Properties predicted by machine learning for possibly hypothetical materials (not first-principles results):

## SrCoGe3 (I4mm)
ML-r2SCAN results
electrical resistivity at 300 K: 26 μΩ-cm

## monoclinic As1 Cd1 P1 Si1 (Cc), zinc replacing silicon
ML-DD-RSH-CAM results
remark: further charges may be stable
(-/0) thermodynamic transition level above the valence band edge: 0.2 eV

## orthorhombic tin indium zirconium telluride (Sn2InZrTe5) (Cmc21)
ML-r2SCAN+rVV10 results
predicted energy gap: 0.0 eV

## a-Si32Se68
ML-r2SCAN+D3 results
remark: a learned potential made the glass
formation energy per atom (ΔEf): -0.4 eV per atom

## crystalline PtW/a-HfO2
ML-r2SCAN results
remark: a learned potential made the glass
W_sep (unrelaxed): 2.9 J/m²

## hexagonal BaTiSi3O9 (11-20) deposited on rhombohedral Ba3Nb2O8 (0001)
ML-r2SCAN+rVV10 with HSE06 band edges results
Ev(BaTiSi3O9) - Ev(Ba3Nb2O8): -1.6 eV

## Al0.3125Ga0.6875As0.5625P0.4375/In0.25Al0.75P heterojunction, strained to GaAs (110)
ML-HSE06 with spin–orbit coupling results
remark: this method failed a lab check
Ev(Al0.3125Ga0.6875As0.5625P0.4375) - Ev(In0.25Al0.75P): 0.5 eV

## ML zirconium diselenide/zirconium silicon telluride
ML-r2SCAN+rVV10 with HSE06 band edges results
remark: this method failed a lab check
Schottky barrier to the conduction band: 0.3 eV

## orthorhombic strontium iron fluoride (Sr2FeF8) (Imm2)
ML-r2SCAN results
mh: 8 m0

## monoclinic intermetallic Ca3PdGa3 (C2/m)
ML-r2SCAN results
formation enthalpy: -0.6 eV per atom

## SrSO4 (I41/amd)
ML-r2SCAN results
electron effective mass: 0.5 m0

## tetragonal tribarium silicate (112) with a monoclinic lanthanum oxyorthosilicate (100) overlayer
ML-r2SCAN+rVV10 results
remark: this method failed a lab check
work of interfacial separation: 1.1 J/m²

## amorphous 40.8Y2O3–42.3TiO2–16.9SiO2 (mol%)
ML-r2SCAN results
remark: a learned potential made the glass
εs: 19

## CeHfF7 (P21)
ML-r2SCAN+U results
formation enthalpy: -3.9 eV per atom

## tetragonal Ge1 Nb2 O10 Rb2 Sr2(100) surface (I4mm)
ML-r2SCAN results
surface energy σ: 0.9 J/m²

## monoclinic strontium platinum iridium oxide (Sr2PtIrO6) (C2/m), (110) surface plane, from the bulk band edges
ML-HSE06 results
ionization energy: 4.7 eV